Estimated by a model fitted to DFT

Crystal  Symmetry  Case  Functional  Remark  Result
fluorite CeO₂  -  defect pair of interstitial Mn and Mg at the Ce position  ML-estimated hybrid DFT (HSE06)  shallow levels aren't counted  (+3/+2) CTL above the VBM 1.13 eV
zinc-blende GaAs  -  defect pair of interstitial Li and interstitial Cl  estimated hybrid DFT (HSE06)  shallow levels aren't counted  (+2/0) CTL above the VBM 0.41 eV
tungstenite (WS₂)  P6₃/mmc  defect pair of Cl at the S position and Ag at the W position  surrogate hybrid DFT (HSE06)  shallow levels aren't counted  (0/-1) CTL above the VBM 0.41 eV
hafnon (HfSiO₄)  -  defect pair of Nb at the Hf position and Cu at the Hf position  estimated hybrid DFT (HSE06)  shallow levels aren't counted  (-1/-2) CTL above the VBM 2.99 eV
MgO  Fm-3m  C on O's site next to Ga on Mg's site  estimated hybrid DFT (HSE06)  shallow levels aren't counted  (+1/0) CTL above the VBM 2.64 eV
rutile TiO₂  -  defect pair of an O vacancy and Si at the Ti position  ML-hybrid DFT (HSE06)  shallow levels aren't counted  (+2/+1) CTL above the VBM 3.29 eV
rutile GeO2  P42/mnm  Lu on Ge's site next to S on O's site  ML-estimated hybrid DFT (HSE06)  shallow levels aren't counted  (+3/+1) CTL above the VBM 1.07 eV
cubic Sc₂O₃  Ia-3  defect pair of interstitial Mn and Ag at the Sc position  ML-estimated hybrid DFT (HSE06)  shallow levels aren't counted  (-2/-3) CTL above the VBM 5.59 eV
monoclinic HfO₂  P2₁/c  defect pair of interstitial H and P at the O position  ML-hybrid DFT (HSE06)  shallow levels aren't counted  (+2/0) CTL above the VBM 2.28 eV
fluorite CaF₂  -  defect pair of Mg at the Ca position and Ge at the Ca position  surrogate hybrid DFT (HSE06)  shallow levels aren't counted  (-2/-3) CTL above the VBM 9.31 eV
tetragonal SrTiO₃  -  defect pair of Fe at the Ti position and Ba at the Ti position  estimated hybrid DFT (HSE06)  shallow levels aren't counted  (+1/0) CTL above the VBM 0.79 eV
wurtzite AlN  P6₃mc  defect pair of Hf at the Al position and Cl at the N position  ML-estimated hybrid DFT (HSE06)  shallow levels aren't counted  (+3/+2) CTL above the VBM 3.34 eV
wurtzite GaN  P6₃mc  defect pair of Hf at the Ga position and Ge at the Ga position  estimated hybrid DFT (HSE06)  shallow levels aren't counted  (+2/0) CTL above the VBM 3.19 eV
A-type La₂O₃  -  defect pair of interstitial Mn and interstitial Fe  ML-hybrid DFT (HSE06)  shallow levels aren't counted  (0/-1) CTL above the VBM 4.34 eV
BN  F-43m  Cu on B's site next to Hf on B's site  ML-estimated hybrid DFT (HSE06)  shallow levels aren't counted  (+1/0) CTL above the VBM 0.85 eV
β-Si3N4  P63/m  B on Si's site next to Ta on Si's site  ML-predicted hybrid DFT (HSE06)  shallow levels aren't counted  (0/-1) CTL above the VBM 4.32 eV
monoclinic ZrO2  P21/c  Ge on Zr's site next to W on Zr's site  ML-hybrid DFT (HSE06)  shallow levels aren't counted  (+3/+2) CTL above the VBM 0.16 eV
4H-SiC  -  defect pair of interstitial Na and interstitial Co  ML-estimated hybrid DFT (HSE06)  shallow levels aren't counted  (+2/+1) CTL above the VBM 1.98 eV
InGaZnO4  P2/m  B on Ga's site next to Fe on In's site, an ordered alloy  surrogate hybrid DFT (HSE06)  shallow levels aren't counted  (+1/0) CTL above the VBM 0.43 eV
zinc-blende InP  -  defect pair of Be at the In position and B at the In position  ML-estimated hybrid DFT (HSE06)  shallow levels aren't counted  (+1/-1) CTL above the VBM 0.07 eV
c-In₂O₃  -  defect pair of interstitial O and Se at the O position  ML-hybrid DFT (HSE06)  shallow levels aren't counted  (+5/+2) CTL above the VBM 0.74 eV
diamond-cubic Ge  -  defect pair of interstitial N and a substitutional B impurity  ML-predicted hybrid DFT (HSE06)  shallow levels aren't counted  (0/-1) CTL above the VBM 0.69 eV
2H-MoS₂  P6₃/mmc  defect pair of a S vacancy and Li at the Mo position  surrogate hybrid DFT (HSE06)  shallow levels aren't counted  (-1/-2) CTL above the VBM 0.97 eV
beta-Ga₂O₃  C2/m  defect pair of interstitial Ni and B at the Ga position  estimated hybrid DFT (HSE06)  shallow levels aren't counted  (+1/0) CTL above the VBM 3.35 eV
theta-Al₂O₃  -  defect pair of Zn at the Al position and Si at the Al position  surrogate hybrid DFT (HSE06)  shallow levels aren't counted  (0/-2) CTL above the VBM 6.55 eV
diamond (C)  -  defect pair of a substitutional Mg impurity and a substitutional F impurity  surrogate hybrid DFT (HSE06)  shallow levels aren't counted  (+1/0) CTL above the VBM 1.63 eV
alpha-quartz SiO₂  P3₂21  defect pair of Zn at the Si position and B at the Si position  surrogate hybrid DFT (HSE06)  shallow levels aren't counted  (-1/-2) CTL above the VBM 3.15 eV
cubic BAs  F-43m  Ti on B's site next to interstitial vanadium (V, which isn't a vacancy)  ML-predicted hybrid DFT (HSE06)  shallow levels aren't counted  (+2/+1) CTL above the VBM 0.35 eV
zinc-blende Si₀.₅Ge₀.₅  F-43m  defect pair of interstitial vanadium and interstitial Na, chemically ordered alloy  surrogate hybrid DFT (HSE06)  shallow levels aren't counted  (+1/0) CTL above the VBM 0.92 eV
ZnTe  F-43m  Hf on Zn's site next to a vacancy of Te  estimated hybrid DFT (HSE06)  shallow levels aren't counted  (+2/+1) CTL above the VBM 1.37 eV
monoclinic ordered Hf₀.₅Zr₀.₅O₂  Pc  defect pair of Ga at the Hf position and Ca at the Zr position, chemically ordered alloy  ML-predicted hybrid DFT (HSE06)  shallow levels aren't counted  (-3/-5) CTL above the VBM 5.57 eV